Learned estimates of DFT results for possibly hypothetical materials (not calculations).

ML-r²SCAN gives HfTi2AuC in P4/mmm, No. 123 an elastic modulus c11 of 383 GPa.

ML-r²SCAN predicts that ZrPd2Nb in Cmcm, No. 63 has a maximum ρλ over the transport axes of 19.7 ×10⁻¹⁶ Ω m².

ML-r²SCAN gives Y4In2Ag4Pt3Rh5 in Pm, No. 6 an Im ε_inter at ħω = 1.25 eV of 30.9.

ML-r2SCAN + spin-orbit coupling predicts that C13H17FP2O in P-1 has a conduction-band spin-splitting coefficient α of 0.0000 eV Å.

ML-r²SCAN predicts that Y4NiCGe in Cmcm, No. 63 has an imaginary dielectric function ε_2(633 nm) of 16.3.

ML-r2SCAN+U predicts that FeRhTiO6 in P-31c has a transport spin polarisation of 68 %.

ML-r²SCAN predicts that La2Pd3Zn6 in P-62m, No. 189 has a DOS(E_F) of 0.461 per eV per atom.

ML-r2SCAN+U gives Mn3In2Ta3O14 in C2/m, No. 12 a m*_DOS,h of 4.7 m₀.

ML-r2SCAN shifted to the HSE06 gap predicts that Ag8TiS6 in Pmn21, No. 31 has a birefringence in the long-wavelength limit of 0.050.

ML-r²SCAN gives LaPdAl in Pnma, No. 62 a DOS(E_F) of 0.331 per eV per atom.

ML-r²SCAN gives MnRh5Mg4 in P4/mmm, No. 123 a total solar absorptance of an opaque surface of 35.6 %.

ML-r²SCAN gives VNiRhAl in F-43m, No. 216 a volume dependence of the magnetic moment, ∂ln m/∂ln V of 1.61.

ML-HSEsol predicts that Zn27PS26 in F-43m, No. 216 has a net magnetic moment μ of 0.001 Bohr magnetons per atom.

ML-r²SCAN predicts that Mg5Cu2Sn5 in C2/m, No. 12 has an Im ε_inter at ħω = 5 eV of 3.60.

ML-r²SCAN gives Ni2TiGe in Cmcm an E_coh of 4.96 eV atom⁻¹.

ML-r²SCAN gives ZrRh4Al3 in R-3m a maximum ρλ over the transport axes of 19.1 ×10⁻¹⁶ Ω m².

ML-r²SCAN predicts that Ra2GaNbO6 in I4/m has a mean longitudinal optical phonon energy of 71.9 meV.

ML-r²SCAN predicts that TiVHfFe in P4mm, No. 99 has a total solar absorptance of an opaque surface of 43.9 %.

ML-r²SCAN predicts that Ba3MgIn3 in C2/m has a maximum ρλ over the transport axes of 65 ×10⁻¹⁶ Ω m².

ML-r2SCAN shifted to the HSE06 gap predicts that ordered Ba0.5Sr0.5AlF5 in P21/c, No. 14 has an Abbe number (ν_d) of 118.

ML-r2SCAN with HSE06 band edges predicts that Se vacancy in CaZrSeO6 in P312 (in the growth that favours it most) (remark: further charges may be stable) has an E_form at the VBM (q = -1) of 9.98 eV.

ML-r²SCAN gives a neutral vacant nitrogen site in Sc3MoN4 in I-43m, No. 217 a net magnetic moment of the vacancy supercell relative to the pristine supercell of 0.017 Bohr magnetons.

ML-r2SCAN+rVV10 shifted to the HSE06 gap gives ZnC4N2Te4O8F12 in P21/c, No. 14 an Abbe number (ν_d) of 36.3.

ML-r²SCAN gives Mg2MoO4(TeO3) in P21, No. 4 a V/N of 13.8 Å³ per atom.